Surrogate-model predictions

Q: What does ML-predicted r2SCAN+rVV10 give for VTc(110) (Pm3̄m) grown on SiO₂(101̄0) (P3₂21) (remark: this method failed a lab check: work of separation)?
A: The interface separation energy is 3.15 J m⁻².

Q: What does ML-predicted r2SCAN+rVV10 give for CaTe(100) (Fm3̄m) grown on CaBr₂(100) (Pnnm)?
A: The interface separation energy is 0.5 J m⁻².

Q: What does ML-predicted r2SCAN+rVV10 give for NbB(010) (Cmcm) grown on Ti₃InN(100) (Pm3̄m)?
A: The interface separation energy is 3.96 J m⁻².

Q: What does ML-predicted r2SCAN+rVV10 give for Nb₃B₂(111) (P4/mbm) grown on CuAu(110) (P4/mmm)?
A: The interface separation energy is 3.66 J m⁻².

Q: What does ML-predicted r2SCAN+rVV10 give for R-3c LaAlO3(01-12) on P42/nmc ZrO2(001)?
A: The interface separation energy is 1.93 J m⁻².

Q: What does ML-predicted r2SCAN+rVV10 give for Zr₃O(0001) (R3̄c) grown on ZnGa₂O₄(111) (Fd3̄m) (remark: this method failed a lab check: work of separation)?
A: The interface separation energy is 3.65 J m⁻².

Q: What does ML-predicted r2SCAN+rVV10 give for Ca(111) on PbWO4(001) (scheelite structure) (remark: this method failed a lab check: a work of adhesion's change between two substrates)?
A: The work of interfacial separation per unit area is 1.48 J m⁻².

Q: What does ML-predicted r2SCAN+rVV10 give for Nb₃Se₄(101̄0) (P6₃/m) grown on LaYO₃(001) (Pnma) (remark: this method failed a lab check: work of separation)?
A: The interface separation energy is 1.3 J m⁻².

Task: estimate the ML-predicted r2SCAN+rVV10 result for Fd-3m LiZn(100) on P4/mmm Ba2Nb5O9(001).
Answer: interface separation energy 1.69 J m⁻²

Q: What does ML-predicted r2SCAN+rVV10 give for Ru₂Si(010) (Pnma) grown on NbFeSb(110) (F4̄3m) (remark: this method failed a lab check: work of separation)?
A: The interface separation energy is 3.96 J m⁻².

Q: What does ML-predicted r2SCAN+rVV10 give for Ir₃Si(001) (I4/mcm) grown on CaMoO₄(001) (I4₁/a) (remark: this method failed a lab check: work of separation)?
A: The interface separation energy is 1.22 J m⁻².

Task: estimate the ML-predicted r2SCAN+rVV10 result for YNi₂(110) (Fd3̄m) grown on GeO₂(101̄1) (P3₁21) (remark: this method failed a lab check: work of separation).
Answer: interface separation energy 3.43 J m⁻²

Q: What does ML-predicted r2SCAN+rVV10 give for FePt(101) (P4/mmm) grown on Pd₃Sn(110) (Pm3̄m)?
A: The interface separation energy is 2.86 J m⁻².

Q: What does ML-predicted r2SCAN+rVV10 give for Co₂AlSi₂(112̄0) (P3̄m1) grown on Nb₂GaC(0001) (P6₃/mmc)?
A: The interface separation energy is 4.53 J m⁻².

Task: estimate the ML-predicted r2SCAN+rVV10 result for Ti₅Al₂C₃(0001) (R3̄m) grown on Ba₂BiSbO₆(0001) (R3̄) (remark: this method failed a lab check: work of separation).
Answer: interface separation energy 4.22 J m⁻²

Q: What does ML-predicted r2SCAN+rVV10 give for Pm-3n V3Sb(111) on Im-3m Fe(110)?
A: The interface separation energy is 4.6 J m⁻².